This document contains no calculations or measurements, only machine-learned estimates of what each named method would give. Some random noise has been added.

For the interface between Ca(111) and TiSi(210) containing nitrogen at an areal density of 5.5 nm^-2 (remark: this method has passed no lab check, and failed one on pairs that react), we find the ML-estimated r2SCAN+rVV10 relaxed separation work (lower of the values for leaving the impurity on the film or on the substrate) to be 1.4 J/m^2.
With the ML-estimated r2SCAN+rVV10 functional, the work of separation (relaxed separated slabs minus the joined interface, per unit area, with the impurity on its preferred side) for CoSi2(111) covered first with boron at 2.0 atoms per nm² and then with NiAl(110) (remark: this method has passed no lab check, and failed one on pairs that react) works out to about 3.10 J/m^2.
Question: For a layer of Mo(110) on a substrate of ZrN(110) with boron at 13.5 atoms per nm² sandwiched between them (remark: not checked against measurements), what is the separation energy per unit area (after relaxation, impurity kept on the side that minimizes the energy) in ML-estimated r²SCAN? Answer: 4.0 J/m^2.
Within ML-estimated r2SCAN+rVV10, the interfacial work of separation for the interface between Co(0001) and MgGa2O4(001) containing 7.9e14 manganese atoms per square centimetre (remark: this method failed a lab check: a work of adhesion's change between two substrates) comes to 1.36 J/m^2.
For the La(111)-on-CaF2(110) interface carrying oxygen at 4.8 atoms per nm² (remark: not checked against measurements), the relaxed work of separation (cost per unit area of detaching the film, with the impurity on the more favourable face) at the ML-estimated r²SCAN level of theory is 1.0 J/m^2.
ML-estimated r²SCAN | the Ni_i defect at the Si(110) face beneath a layer of NbGe2 (remark: an idealized interface) | segregation energy (dopant energy at the best interface site minus that inside the semiconductor) | about -1.33 eV
Going by ML-estimated HSE, the binding energy (energy released when two neutral defects form a neutral pair) for ML WSe2 containing a single nitrogen adatom and a single nickel adatom as nearest neighbours should be 2.85 eV.
Q: What is the ML-estimated r²SCAN dopant segregation energy for substitutional bismuth on the Si site at the buried interface of Al (fcc)-covered Si(110) (remark: an idealized interface)? A: -1.5 eV.
The table lists the ML-estimated r²SCAN work of separation after relaxation for Bi(0001)/B-terminated W2B(001) with 8.9 sulfur atoms per square nanometre between film and substrate (remark: not checked against measurements) as 0.0 J/m^2.
In the ML-estimated HSE description of Bi on Sb's site next to Te on Sb's site in zinc-blende GaSb (F-43m), the association energy (neutral pair from neutral constituents, positive means attraction) is 0.5 eV.
